Estimated by a model fitted to DFT

cubic Nb3Sn(100)/cubic Ni(100) interface by ML-predicted r2SCAN+rVV10 -> ideal work of separation 3.82 J/m²
cubic RuAl(100)/tetragonal Ta2B(001) interface by ML-predicted r2SCAN+rVV10 -> ideal work of separation 6.97 J/m²
R-3m B6P(10-11) on P21/c As2Se3(010) by ML-predicted r2SCAN+rVV10 -> ideal work of separation 2.19 J/m²
cubic Nb3Pt(100)/cubic NaF(100) interface by ML-predicted r2SCAN+rVV10 (remark: this method failed a lab check: work of separation) -> ideal work of separation 0.76 J/m²
hexagonal Pr(0001)/orthorhombic AlInN2(010) [wurtzite (10-10)] interface by ML-predicted r2SCAN+rVV10 (remark: this method failed a lab check: work of separation) -> ideal work of separation 2.78 J/m²
hexagonal HfB2(0001)/tetragonal In(101) interface by ML-predicted r2SCAN+rVV10 -> ideal work of separation 3.02 J/m²
trigonal CaCd2Sb2(0001)/hexagonal BaAl2O4(0001) interface by ML-predicted r2SCAN+rVV10 -> ideal work of separation 1.04 J/m²
Tl(0001) on TiO2-ended SrTiO3(001) (cubic perovskite structure) by ML-predicted r2SCAN+rVV10 (remark: this method failed a lab check: a work of adhesion's change between two substrates) -> ideal work of separation 0.65 J/m²
orthorhombic Ag3Sn(001)/monoclinic Ta2O5(110) interface by ML-predicted r2SCAN+rVV10 (remark: this method failed a lab check: work of separation) -> ideal work of separation 0.67 J/m²
rhombohedral GaF3(01-12)/rhombohedral NaLuS2(10-14) interface by ML-predicted r2SCAN+rVV10 -> ideal work of separation 0.56 J/m²
hexagonal Sc2O2S(0001)/orthorhombic CaPtO3(001) interface by ML-predicted r2SCAN+rVV10 -> ideal work of separation 1.05 J/m²
tetragonal In(110)/hexagonal GaN(0001)A interface by ML-predicted r2SCAN+rVV10 (remark: this method failed a lab check: work of separation) -> ideal work of separation 2.3 J/m²
hexagonal MoP(10-10)/hexagonal WN(10-10) interface by ML-predicted r2SCAN+rVV10 -> ideal work of separation 1 J/m²
Pd(001)/Ca-terminated CaZrO3(010) by ML-predicted r2SCAN+rVV10 (remark: this method failed a lab check: a work of adhesion's change between two substrates) -> ideal work of separation 1.34 J/m²
orthorhombic ZrTe5(021)/hexagonal Ta2AlC(0001) interface by ML-predicted r2SCAN+rVV10 -> ideal work of separation 2.5 J/m²
P4/mmm TiAl(101) on P63/mmc Hf2S(0001) by ML-predicted r2SCAN+rVV10 -> ideal work of separation 3.65 J/m²
Fd-3m TiW(110) [bcc (110)] on Fm-3m VN(100) by ML-predicted r2SCAN+rVV10 -> ideal work of separation 3.67 J/m²
monoclinic Ni5Ge3(100)/cubic ZrMo2(111) interface by ML-predicted r2SCAN+rVV10 -> ideal work of separation 4.76 J/m²
orthorhombic OsP2(001)/hexagonal K3P(10-10) interface by ML-predicted r2SCAN+rVV10 -> ideal work of separation 1.1 J/m²
tetragonal Co2B(101)/hexagonal LiO(10-10) interface by ML-predicted r2SCAN+rVV10 (remark: this method failed a lab check: work of separation) -> ideal work of separation 1 J/m²
orthorhombic V6Si5(010)/cubic Al(111) interface by ML-predicted r2SCAN+rVV10 -> ideal work of separation 3.1 J/m²
orthorhombic Pd3B(110)/orthorhombic Ag2GeS3(100) interface by ML-predicted r2SCAN+rVV10 (remark: this method failed a lab check: work of separation) -> ideal work of separation 1.31 J/m²
Ni(001) on SnO2(100) (rutile structure) by ML-predicted r2SCAN+rVV10 (remark: this method failed a lab check: a work of adhesion's change between two substrates) -> ideal work of separation 2.16 J/m²
cubic TmTl(110)/hexagonal Zr2InN(10-10) interface by ML-predicted r2SCAN+rVV10 -> ideal work of separation 1.6 J/m²